Q: What does ML-DFT (r2SCAN) give for tetragonal MgZnTe2 [I-42d]?
A: The valence-band hole effective mass is 0.7 mₑ.

Task: estimate the ML-r2SCAN+rVV10 result for monoclinic CeCs3Cl7 [Cm].
Answer: valence-band hole effective mass 9 mₑ

Q: What does ML-DFT (r2SCAN) give for monoclinic C2Cd(SO4)2·2H2O [P21/c]?
A: The valence-band hole effective mass is 8 mₑ.

Q: What does ML-r2SCAN+rVV10 give for rhombohedral Rb4ScY3S8 [R-3m]?
A: The valence-band hole effective mass is 0.9 mₑ.

Q: What does ML-r2SCAN+rVV10 give for hexagonal NaBa4Ge3O10F [P63]?
A: The valence-band hole effective mass is 12 mₑ.

Task: estimate the ML-DFT (r2SCAN) result for K2Mg2BRhF14 [P3].
Answer: valence-band hole effective mass 44 mₑ

Q: What does ML-DFT (r2SCAN) give for Rb3LaAs2O6 [P-3m1]?
A: The valence-band hole effective mass is 1.9 mₑ.

Task: estimate the ML-DFT (r2SCAN) result for Ca3Tc2O7 [Imm2].
Answer: valence-band hole effective mass 3.1 mₑ